Machine-learning estimates (not calculations):

We ran ML-DFT (r2SCAN) on H10C9O2 (P2_1, monoclinic) and found that its Fröhlich polaron constant α of conduction electrons is 3.9. We ran ML-DFT (r2SCAN) on tribasic barium phosphate (R-3m, rhombohedral) and found that its Fröhlich polaron constant α of conduction electrons is 5.1. We ran ML-r²SCAN+rVV10 and r²SCAN on ZrMgTl2S4 (C2/c, monoclinic) and found that its Fröhlich polaron constant α of conduction electrons is 2.01. When MoGaN3 (C2/c, monoclinic) is calculated with ML-DFT (r2SCAN), the Fröhlich polaron constant α of conduction electrons is 1.02. When GaLaZnSe2S2 (Fdd2, orthorhombic) is calculated with ML-DFT (r2SCAN), the Fröhlich polaron constant α of conduction electrons is 1.35. When TlMgB5O10 (P21/c) is calculated with ML-DFT (r2SCAN), the Fröhlich polaron constant α of conduction electrons is 3.02. When Zn2CdMgTe4 (I-42m, tetragonal) is calculated with ML-DFT (r2SCAN), the Fröhlich polaron constant α of conduction electrons is 0.354. We ran ML-DFT (r2SCAN) on MgSr4Ge2N6 (Fddd, orthorhombic) and found that its Fröhlich polaron constant α of conduction electrons is 1.45. When cubic antiperovskite Sr3PN is calculated with ML-r²SCAN+rVV10 and r²SCAN, the Fröhlich polaron constant α of conduction electrons is 1.49. When Ce2Ba3Se7 (I4/mmm, tetragonal) is calculated with ML-DFT (r2SCAN), the Fröhlich polaron constant α of conduction electrons is 7.8. When LuPdSb (F-43m) is calculated with ML-DFT (r2SCAN), the Fröhlich polaron constant α of conduction electrons is 0.152. We ran ML-r²SCAN+rVV10 and r²SCAN on BiAsO3 (P2_1/c, monoclinic) and found that its Fröhlich polaron constant α of conduction electrons is 1.98. When CaAl2O4 (P3m1) is calculated with ML-DFT (r2SCAN), the Fröhlich polaron constant α of conduction electrons is 2.18. We ran ML-DFT (r2SCAN) on Ag4SiO4 (P42/n) and found that its Fröhlich polaron constant α of conduction electrons is 1.56. When NdCsF4 (P2_1/c, monoclinic) is calculated with ML-r²SCAN+rVV10 and r²SCAN, the Fröhlich polaron constant α of conduction electrons is 4.7. We ran ML-DFT (r2SCAN) on dipotassium tetrafluorozincate (I4/mmm, tetragonal) and found that its Fröhlich polaron constant α of conduction electrons is 4.7.